{"formula": "a-GaInZnOx (Ga:In:Zn = 44:33:23)", "xc": "ML-r2SCAN+rVV10", "remark": "a learned potential made the glass", "Young's modulus [GPa]": 106}
{"formula": "amorphous Sb32Ge14Te54", "xc": "ML-r2SCAN+rVV10", "remark": "a learned potential made the glass", "Young's modulus [GPa]": 22.3}
{"formula": "amorphous Ge17Si14Se69", "xc": "ML-r2SCAN+rVV10", "remark": "a learned potential made the glass", "Young's modulus [GPa]": 12.9}
{"formula": "amorphous Ti77Sn23 oxide", "xc": "ML-r2SCAN+rVV10", "remark": "a learned potential made the glass", "Young's modulus [GPa]": 123}